Estimates, from a fitted model

Columns: ML-estimated modulus of rigidity [GPa]; ML-estimated thermal expansion coefficient α [10⁻⁶ K⁻¹]; ML-estimated volume per atom [Å³]
Mg2Si0.79Sn0.2P0.006Sb0.004 44.4 14 22.2
NNb2Pt 112 7.5 13.55
B2Ti3 137 8 11.97
Mg1.95Te0.05Si0.49Sn0.5Bi0.01 [Fm-3m] 38.1 15 23.7
Fe0.51Mn0.49 82 12 11.98
Gd0.6Nd0.4 [P6_3/mmc] 19.1 12 33.3
Fe8PSc3 67 12 13.63
Ti3Al0.99Ga0.11C1.8 122 9 12.99
Ta8Mn10.85Fe0.15 102 11 13.93
NbPd 77 9 15.95
Al2Mg [P6_3/mmc] 26.5 21 18.61
CNiY 60 9 14.88
Ge0.05Se0.95IrO4 31.8 12 13.23
Co2Li3NbO6 61 15 9.53
Ce0.06La0.94 13.9 7.0 37.5
Fe15Pt26 [I-42d] 87 11 14.22
MnO6ReSr2 59 10 12.68
Fe2Sb6Sc3 41.2 15 21.1
B2GeW2 157 6.6 11.34
As4O12Sn3 19.8 18 15.17
Ba0.92Ni4Sb2.2Sn9.8 40.2 15 22.6
Ba3Gd6V4Ni3O25 55 9 13.44
Ce3Si0.44Ge0.56C2 39.9 10 21.4
Be3I2MnO9 33.3 15 12.70